Zn7Rh6Au6 [P4/mmm]
functional: ML-DFT-r2SCAN
atomization energy per atom: 3.58 eV per atom

Bi2(PO4)(OH) [P-1]
functional: ML-DFT-r2SCAN
atomization energy per atom: 4.42 eV per atom